# Estimates from a network trained on simulations for materials that may not exist

Within ML-r2SCAN meta-GGA, Ag3InHfO5 (Cc) is found to have an ω$_{max}$ of 694 cm-1. Ca$_{3}$Sc$_{2}$Ti$_{3}$O$_{12}$ (Ia-3d) was studied in ML-r2SCAN meta-GGA, where its ω$_{max}$ equals 851 cm-1. CsRbBa4I10 (I-4m2) was studied in ML-r²SCAN+rVV10, where its ω$_{max}$ equals 132 cm-1. Within ML-r2SCAN meta-GGA, TlDyS$_{2}$ (R-3m) is found to have an ω$_{max}$ of 298 cm-1. Within ML-r2SCAN meta-GGA, DyTlO$_{3}$ (Pnma) is found to have an ω$_{max}$ of 598 cm-1. Sr$_{6}$MgBi$_{2}$O$_{12}$ (C2/m) was studied in ML-r2SCAN meta-GGA, where its ω$_{max}$ equals 694 cm-1. RbHoMo$_{2}$O$_{8}$ (C2/c) was studied in ML-r2SCAN meta-GGA, where its ω$_{max}$ equals 949 cm-1. Within ML-r2SCAN meta-GGA, TaOsSb (P2$_{1}$2$_{1}$2$_{1}$) is found to have an ω$_{max}$ of 247 cm-1. ZnMnCrS$_{4}$ (Imma) was studied in ML-r2SCAN meta-GGA, where its ω$_{max}$ equals 378 cm-1. KAc$_{2}$Ta$_{3}$O$_{11}$ (Amm2) was studied in ML-r2SCAN meta-GGA, where its ω$_{max}$ equals 937 cm-1. Within ML-r2SCAN meta-GGA, V$_{2}$AlC (P6$_{3}$/mmc) is found to have an ω$_{max}$ of 721 cm-1. ZnTeO$_{4}$ (P2$_{1}$/c) was studied in ML-r²SCAN+U, where its ω$_{max}$ equals 813 cm-1. Within ML-r²SCAN+rVV10, AuCu$_{2}$ICl$_{2}$ (P2$_{1}$/m) is found to have an ω$_{max}$ of 287 cm-1. MgSn(PO$_{4}$)$_{2}$ (C2/m) was studied in ML-r2SCAN meta-GGA, where its ω$_{max}$ equals 1251 cm-1. Within ML-r²SCAN+rVV10, Cs6K3AlAs4 (P63/mmc) is found to have an ω$_{max}$ of 365 cm-1. Within ML-r²SCAN+rVV10, K$_{2}$AgPS$_{4}$ (P-1) is found to have an ω$_{max}$ of 578 cm-1.